Read every value below as a machine-learned estimate of what the stated method would give, not as a calculation or measurement. Some random noise has been added.

Estimated hybrid DFT (HSE06) puts the total binding energy (fully separated minus clustered, neutral charge states throughout) for the vacancy-centred NMg2V cluster in diamond cubic Si (Fd-3m) at 5.9 eV.
Note on the Cl_i defect added to a dopant-vacancy complex of composition Bi2V in diamond cubic Si: sequential binding energy (energy with which the preformed neutral cluster holds one further neutral interstitial) with estimated hybrid DFT (HSE06) is about 3.23 eV.
The estimated hybrid DFT (HSE06) value of the interstitial-to-cluster binding energy for one W atom in an interstitial position held at a vacant site bordered by three Mg in substitutional positions in α-germanium (remark: all defects neutral) is 2.2 eV.
The table lists the estimated hybrid DFT (HSE06) trapping energy (energy released when the neutral cluster binds one more neutral interstitial) for the Zn interstitial attached to a dopant-vacancy complex of composition As2V in germanium as 4.46 eV.
Within estimated hybrid DFT (HSE06), the binding energy Eb (positive if bound) for neutral defects for a defect pair of a Pd-on-Ge substitution and a C-on-Ge substitution in zinc-blende SiGe (F-43m, cubic, atomically ordered alloy) comes to -0.5 eV.
At the estimated hybrid DFT (HSE06) level, the binding energy of the added interstitial for the BeV complex in diamond cubic Si with an extra W atom between lattice sites attached (remark: all defects neutral) is 3.22 eV.
In estimated hybrid DFT (HSE06), the interstitial-to-cluster binding energy associated with one S atom in an interstitial position bound to a vacancy with four In on neighbouring lattice sites in diamond cubic Si (Fd-3m) (remark: all defects neutral) is about 3.7 eV.
The total binding energy (energy released on assembling the neutral cluster from isolated neutral defects) obtained with estimated hybrid DFT (HSE06) for a single SeAl3V defect in diamond cubic Si (Fd-3m) is 6.0 eV.
Entry for the Au–N complex (Au_Ge–N_i) in diamond-cubic Ge: estimated hybrid DFT (HSE06) pair binding energy (positive means attraction) for neutral pair from neutral constituents = 0.79 eV.
